Surrogate-model predictions

surrogate HSE06 predicts that C replacing a N atom next to a Si atom occupying a B site in bulk hexagonal BN has a charge-conserving binding energy for C_N(-1) + Si_B(+1) → C_N–Si_B(0) of 1.89 eV.
estimated HSE06 gives F replacing an O atom paired with a Co atom at an interstitial site in monoclinic HfO2 in P21/c a charge-neutral pair binding energy of 0.98 eV.
ML-HSE06 predicts that Cl on the O sublattice and substitutional P on the O site side by side in corundum (Al2O3) (remark: shallow levels aren't counted) has a ε(+4/+3) − E_V of 1.59 eV.
ML-predicted HSE06 gives the Sc_Hf substitutional defect and As occupying one Si site on neighbouring sites in zircon-type HfSiO4 (remark: shallow levels aren't counted) a ε(0/-2) − E_V of 4.92 eV.
estimated HSE06 gives As on Si's site next to interstitial K in 4H-SiC a binding energy (positive if they attract) (As_Si(+1) + K_i(+1) + 2 e⁻ → As_Si–K_i(0)) of 0.27 eV.
ML-predicted HSE06 predicts that a nearest-neighbor pair of a H atom at an interstitial site and Be on the In site in bixbyite In2O3 has a binding energy evaluated at mid-gap of 1.11 eV.
surrogate HSE06 predicts that the Ca_Ga-Cl_N pair in wurtzite GaN has a pair binding energy for a Fermi level at the conduction band's bottom of 1 eV.
ML-predicted HSE06 gives a nearest-neighbor pair of substitutional titanium on the beryllium sublattice and rhenium in place of one beryllium atom in wurtzite BeO a binding energy for all-neutral constituents of 1.32 eV.
ML-estimated HSE06 predicts that Mo on Ga's site next to a vacancy of O in beta-Ga2O3 has a complex binding energy, Mo_Ga(+2) + v_O(+2) → Mo_Ga–v_O(+4) of -1.22 eV.
ML-HSE06 gives a complex of a single Mg atom replacing C and Ca at a site normally held by C at nearest-neighbour separation in diamond (remark: shallow levels aren't counted) a +2/+1 level, VBM-referenced of 0.27 eV.
surrogate r2SCAN predicts that Mn interstitial [+3] in AlN in P63mc (wurtzite) has a kinetic barrier to long-range diffusion of 2.04 eV.
estimated HSE06 gives a complex of P on the Si site and an extra, interstitial H atom in α-quartz SiO2 (remark: shallow levels aren't counted) a ε(0/-2) referenced to the valence band edge of 7.21 eV.
ML-predicted r2SCAN gives interstitial Ge carrying total charge -2 in monoclinic ZrO2 a diffusion barrier of 1.92 eV.
surrogate HSE06 gives a Se atom occupying a S site beside a C_W substitution in bulk 2H-WS2 a binding energy, neutral complex from neutral partners of 0.14 eV.
ML-HSE06 gives Ta on Si's site next to interstitial O in β-Si3N4 (remark: shallow levels aren't counted) a position of the +1/-1 level above the VBM of 1.64 eV.
ML-predicted HSE06 gives N on O's site next to P on Hf's site in HfZrO4 in Pc (an ordered alloy) a binding energy of the complex formed via N_O(-1) + P_Hf(-3) → N_O–P_Hf(-4) of -0.2 eV.